# A fitted model's guesses for possibly hypothetical materials (not calculations)

ML-r²SCAN+rVV10 with HSE06 band edges run on HgAlSbTe in R3m, Al on Hg's site, in the growth that favours it most (remark: further charges may be stable) finished: formation energy at the VBM for charge state +1 = -0.31 eV
ML-r²SCAN with HSE06 band edges run on RaSiO3 in Pnma, N on Si's site, in the growth that favours it most (remark: further charges may be stable) finished: formation energy at the VBM for charge state +1 = 2.92 eV
ML-r²SCAN with HSE06 band edges run on MgHgSi2P4 in I-4, Al on Mg's site, in the growth that favours it most (remark: further charges may be stable) finished: formation energy at the VBM for charge state +1 = -0.89 eV
ML-r²SCAN+rVV10 with HSE06 band edges run on monoclinic AgCaSbTe3 in #11, H interstitial (H_{i}), optimal growth conditions for forming the defect (remark: further charges may be stable) finished: formation energy at the VBM for charge state +1 = 1.11 eV
ML-r²SCAN with HSE06 band edges run on tetragonal ZnBaAsF in #129, H interstitial (H_{i}), optimal growth conditions for forming the defect (remark: further charges may be stable) finished: formation energy at the VBM for charge state +1 = 0.94 eV
ML-r²SCAN with HSE06 band edges run on orthorhombic Ba2SnO4 (dibarium stannate) in #64, F substitutional on O (FO), optimal growth conditions for forming the defect (remark: further charges may be stable) finished: formation energy at the VBM for charge state +1 = -2.28 eV
ML-r²SCAN with HSE06 band edges run on MgSiAsP in Cc, O on As's site, in the growth that favours it most (remark: further charges may be stable) finished: formation energy at the VBM for charge state +1 = 1.50 eV
ML-r²SCAN with HSE06 band edges run on rhombohedral ZnSb2B2O7 in #155, Sn substitutional on Sb (SnSb), optimal growth conditions for forming the defect (remark: further charges may be stable) finished: formation energy at the VBM for charge state +1 = 0.93 eV